README: all listed values are machine-learned estimates of what the stated method would give and should not be cited as calculations or measurements. Some random noise has been added.

[ML-predicted r2SCAN] The segregation energy per atom (most stable interface position minus a position inside the semiconductor) for Se substituting for Ge located at the Ge(001)/NbN boundary (remark: an idealized interface) is -2.6 eV.
Property: interfacial segregation energy; system: a single Li interstitial placed at the CoSi-on-Ge(111) interface (remark: an idealized interface); ML-predicted r2SCAN value: -0.8 eV.
[ML-predicted r2SCAN+rVV10] The relaxed separation work for Cu(111) deposited over 11.7 atoms of N per square nanometre on rutile-type RuO2(100) (remark: this method has passed no lab check, and failed one on pairs that react) is about 0.45 J/m².
Applied to substitutional Ca on the Ge site next to the Cd-on-Ge substitution in SiGe, ordered as zinc blende (the real alloy is random) (remark: all defects neutral), ML-predicted HSE06 gives the defect-pair binding energy as 1.0 eV.
